These calculated values have been blurred a little, so none is exact.

The upper bound on the migration barrier (in all three dimensions) obtained with approximate r2SCAN for Ga diffusing interstitially in SiC (P6$_3$mc, 4H, 3+ charge state) is 3.1 eV.
Result for the Ge–Cl complex ($\mathrm{Ge_{Al}}$–$\mathrm{Cl_{O}}$) in alpha-Al$_2$O$_3$ (R$\bar{3}$c), approximate PBE0 level, transition level above valence band (+2/0): about 5.05 eV.
As for Mn migration by the interstitial mechanism in Si2N2O (Cmc21, orthorhombic, charge 0, unpaired electrons: 3) (remark: In HSE06 the form with 5 unpaired electrons is 0.12 eV lower, and its own barrier is 0.47 eV), the migration barrier (along [0 0 1]) with approximate HSE06 comes out at 0.59 eV.
Modelling B in place of Ga or In at the interface of In0.25Ga0.75N on GaN(0001) (0.71×10¹⁴ per cm²) with approximate r2SCAN, one finds that the shift of the band offsets (In0.25Ga0.75N less GaN) is about 0.07 eV.
System: Na migration by the interstitial mechanism in Al2O3 (C2/m, θ-phase, charge +1); functional: approximate r2SCAN; migration barrier (along [0 1 0]): 0.6 eV.
Result for the Fe–C complex ($\mathrm{Fe_{i}}$–$\mathrm{C_{Si}}$) in c-Si, approximate HSE06 level, binding energy (positive if they attract) (between neutral defects): about -0.23 eV.
Based on approximate r2SCAN, the migration barrier (in all three dimensions) for In migration by the interstitial mechanism in GaSb (F-43m, zinc-blende, charge +1) is estimated at about 1.29 eV.
The approximate r2SCAN result for the upper bound on the migration barrier (in all three dimensions) of Si migration by the vacancy mechanism in TiO2 (I41/amd, anatase, on Ti's site, paired with a vacancy of Ti, charge -4) is 3.1 eV.
For a system consisting of beryllium replacing germanium or silicon at the interface of Si$_{0.5}$Ge$_{0.5}$ grown on (001)-oriented germanium (impurity sheet density 1.55×10¹⁴ cm⁻²) (remark: the alloy is an ordered stand-in), the approximate HSE06 segregation energy (from the interior of Ge) is 0.17 eV.
Result for a Σ19(331) grain boundary in Co with N at interstitial site 1, approximate LDA (VASP, mesh ang: 32) level, segregation energy per defect: about 0.37 eV.
Within approximate HSE06, the transition level above valence band (+1/0) for the Sc–As complex ($\mathrm{Sc_{Ga}}$–$\mathrm{As_{N}}$) in wurtzite GaN comes to about 0.6 eV.
According to approximate r²SCAN+rVV10, the work of separation for ZnGeN$_2$(010) on SiO$_2$(101) [P4$_1$2$_1$2] equals about 1.85 J/m².
Evaluating the binding energy (positive if they attract) (B_C(-1) + v_Si(-2) → B_C–v_Si(-3)) for the vacancy–B complex ($\mathrm{V_{Si}}$–$\mathrm{B_{C}}$) in 4H-SiC (remark: B_C–v_Si can rearrange into a lower defect; v_Si can rearrange into a lower defect) with approximate HSE06 gives about 0.36 eV.
The transition level above valence band (+7/+6) that approximate PBE0 assigns to N on O's site next to a vacancy of O in monoclinic HfO2 (P21/c) (remark: the host may rearrange around N_O–v_O(+7); N_O–v_O(+7) may not be converged; N_O–v_O(+6) may not be converged) is 0.7 eV.
If approximate HSE06 is used for the O–O complex ($\mathrm{O_{i}}$–$\mathrm{O_{i}}$) in low quartz (SiO$_2$), the resulting transition level above valence band (+1/0) is about 1.2 eV.
In approximate r2SCAN, the metastable transition level above valence band (-2/-3) associated with Ca on Hf's site next to interstitial H in monoclinic HfO2 (P21/c) is about 2.69 eV.
We consider the PdCu$_3$/CdSe(000$\bar{1}$) contact (remark: this method failed its lab check), for which the approximate r²SCAN with HSE06 band edges electron barrier is about 0.09 eV.
